Learned estimates of DFT results for possibly hypothetical materials (not first-principles results)

Compound  Space group  Case  Theory  Remark  Result
SbYS₃  Pnma  (001) surface, from the bulk band edges  ML-r2SCAN+rVV10  -  IP 6.06 eV
a-Te₀.₈₄Y₀.₁₆O₁.₉₂  -  -  ML-DFT-r2SCAN  a learned potential made the glass  ΔE_form -1.73 eV per atom
V₂CoH₆  I4/mmm  (110) surface  ML-DFT-r2SCAN  -  surface formation energy 1.15 J/m^2
Ga₂CrSe₄  P3̄m1  (011̄4) surface  ML-r2SCAN+rVV10  -  surface formation energy 0.43 J/m^2